Machine-learning estimates for real and hypothetical materials:

According to ML-r²SCAN+U, monoclinic Be₂BiNbO₆ (P2₁/c) (300 K) has a median free path of the heat carriers of 9 nm.
At the ML-r²SCAN+U level, trigonal InCoTeO₆ (P-31c) (300 K) shows a median free path of the heat carriers of 81 nm.
According to ML-r²SCAN, triclinic NiSbO₃F (P-1) (300 K) has a median free path of the heat carriers of 52 nm.
According to ML-r²SCAN+rVV10, rhombohedral KSmTe₂ (R-3m) (300 K) has a median free path of the heat carriers of 19 nm.
According to ML-r²SCAN+U, monoclinic VGeO₃ (C2/c) (300 K) has a median free path of the heat carriers of 89 nm.
According to ML-r²SCAN+U, NaMn5Cd2Ge2O14 (P-42m) (at 300 K) has a median free path of the heat carriers of 21 nm.
According to ML-r²SCAN+rVV10, orthorhombic K₄Cu₂BiAs (Amm2) (300 K) has a median free path of the heat carriers of 14 nm.
At the ML-r²SCAN+rVV10 level, monoclinic Rb₃ScAs₂ (C2/c) (300 K) shows a median free path of the heat carriers of 9 nm.
At the ML-r²SCAN level, Sr3NF3 (Pm-3m) (at 300 K) shows a median free path of the heat carriers of 31 nm.
At the ML-r²SCAN level, CdTeO3 (P21) (at 300 K) shows a median free path of the heat carriers of 15 nm.
According to ML-r²SCAN, YInS3 (R3c) (at 300 K) has a median free path of the heat carriers of 40 nm.
According to ML-r²SCAN, rhombohedral LuZn₈Co₁₅S₃₂ (R3m) (300 K) has a median free path of the heat carriers of 175 nm.
At the ML-r²SCAN+rVV10 level, orthorhombic SrPbGeO₄ (P2₁2₁2₁) (300 K) shows a median free path of the heat carriers of 29 nm.
At the ML-r²SCAN level, tetragonal ordered BeSn₀.₅Si₀.₅P₂ (I-4) (300 K) shows a median free path of the heat carriers of 430 nm.
At the ML-r²SCAN+rVV10 level, orthorhombic SrCaSnSe₄ (Ama2) (300 K) shows a median free path of the heat carriers of 8 nm.
According to ML-r²SCAN, monoclinic Sr₂YAlO₅ (P2₁/c) (300 K) has a median free path of the heat carriers of 18 nm.
At the ML-r²SCAN level, BiOsO4 (C2/c) (at 300 K) shows a median free path of the heat carriers of 22 nm.
According to ML-r²SCAN, hexagonal Nd₃MnGaS₇ (P6₃) (300 K) has a median free path of the heat carriers of 48 nm.
According to ML-r²SCAN, rhombohedral CuB₃S₂ (R3m) (300 K) has a median free path of the heat carriers of 66 nm.
At the ML-r²SCAN level, Sc4N2S3 (C2/m) (at 300 K) shows a median free path of the heat carriers of 34 nm.
At the ML-r²SCAN level, orthorhombic ZnCuO₂ (Cmmm) (300 K) shows a median free path of the heat carriers of 35 nm.
According to ML-r²SCAN+U, CdWF6 (P42nm) (at 300 K) has a median free path of the heat carriers of 7 nm.
According to ML-r²SCAN, tetragonal RbKCdF₄ (I4mm) (300 K) has a median free path of the heat carriers of 5 nm.
According to ML-r²SCAN, pyrochlore gadolinium stannate (300 K) has a median free path of the heat carriers of 66 nm.